Properties predicted by machine learning (not simulated directly)

ML-r2SCAN+rVV10 run on Nb₂NiSe₆ (C2/m) finished: stiffness matrix element C66 = 9.4 GPa
ML-r2SCAN+rVV10 run on Sr₅As₂OS (P4/mmm) finished: stiffness matrix element C66 = 32.5 GPa
ML-r2SCAN run on Sr₂Pt₃ZnGa₄ (P4̄m2) finished: stiffness matrix element C66 = 13.9 GPa
ML-r2SCAN run on Y₄Nb₄Sn (I4/mmm) finished: stiffness matrix element C66 = 30.8 GPa
ML-r2SCAN run on HoTiSb (I4/mmm) finished: stiffness matrix element C66 = 77.7 GPa
ML-r2SCAN run on Na₃Y(CO₃)₃ (Ama2) finished: stiffness matrix element C66 = 33.8 GPa
ML-r2SCAN run on Li₄CdPbO₄ (P1̄) finished: stiffness matrix element C66 = 38.6 GPa
ML-r2SCAN run on ScTi₁₂P₄Os₃ (P4/mcc) finished: stiffness matrix element C66 = 86.1 GPa
ML-r2SCAN+rVV10 run on RbPtS₄ (C2/m) finished: stiffness matrix element C66 = 8.4 GPa
ML-r2SCAN run on Tl₂MoSe₄ (P2₁/c) finished: stiffness matrix element C66 = 7.8 GPa
ML-r2SCAN run on Ba₂HfZn₇Pd₃Pt₄ (Pmmm) finished: stiffness matrix element C66 = 41.0 GPa
ML-r2SCAN run on Ti₂Zn₂Al (P4/m) finished: stiffness matrix element C66 = 71.8 GPa